ML estimates for materials that may not exist

ML-r²SCAN+rVV10 run on SrIF (P4/nmm) finished: Debye temperature ΘD based on the mean phonon frequency ⟨ω⟩ = 281 K
ML-r²SCAN+U run on CrNi7C8O24 (P3m1) finished: Debye temperature ΘD based on the mean phonon frequency ⟨ω⟩ = 1100 K
ML-r²SCAN run on Cd2GaSbO6 (R3) finished: Debye temperature ΘD based on the mean phonon frequency ⟨ω⟩ = 643 K
ML-r²SCAN run on Ca2La6Cu4O15 (P23) finished: Debye temperature ΘD based on the mean phonon frequency ⟨ω⟩ = 528 K
ML-r²SCAN+rVV10 run on Na4Ca3Hg2Mo9S16 (P21) finished: Debye temperature ΘD based on the mean phonon frequency ⟨ω⟩ = 420 K
ML-r²SCAN+rVV10 run on DyBr3 (P63/m) finished: Debye temperature ΘD based on the mean phonon frequency ⟨ω⟩ = 218 K
ML-r²SCAN run on perovskite CaRuO3 finished: Debye temperature ΘD based on the mean phonon frequency ⟨ω⟩ = 641 K
ML-r²SCAN run on Hf3Zr8Zn3N8 (C2/m) finished: Debye temperature ΘD based on the mean phonon frequency ⟨ω⟩ = 553 K
ML-r²SCAN run on Na2U2PbO8F2 (P-1) finished: Debye temperature ΘD based on the mean phonon frequency ⟨ω⟩ = 553 K
ML-r²SCAN run on CaFeCu3Tc3GeO13 (P21/c) finished: Debye temperature ΘD based on the mean phonon frequency ⟨ω⟩ = 671 K
ML-r²SCAN+U run on Mn3Fe2Ge3O12 (Ia-3d) finished: Debye temperature ΘD based on the mean phonon frequency ⟨ω⟩ = 695 K
ML-r²SCAN run on FeAl2S4 (P-42m) finished: Debye temperature ΘD based on the mean phonon frequency ⟨ω⟩ = 514 K
ML-r²SCAN run on CaPd2Si2 (I4/mmm) finished: Debye temperature ΘD based on the mean phonon frequency ⟨ω⟩ = 378 K
ML-r²SCAN run on KNa7(C2O4)4 (P2) finished: Debye temperature ΘD based on the mean phonon frequency ⟨ω⟩ = 1015 K
ML-r²SCAN+rVV10 run on MgAs2S4 (R-3m) finished: Debye temperature ΘD based on the mean phonon frequency ⟨ω⟩ = 368 K
ML-r²SCAN run on HfGa4SnO10 (C2/m) finished: Debye temperature ΘD based on the mean phonon frequency ⟨ω⟩ = 734 K